{"formula": "a-Hf0.66Si0.3Al0.04O0.929N0.701", "xc": "ML-r2SCAN with HSE06's shift", "remark": "a learned potential made the glass; this method failed a lab check", "predicted optical band gap Eg from the Tauc plot [eV]": 3.76}
{"formula": "trigonal TiTe2(0001) covered by cubic Pd(111)", "xc": "ML-r2SCAN+rVV10", "remark": "this method failed a lab check", "ideal work of separation (W_sep) [J m-2]": 1.66}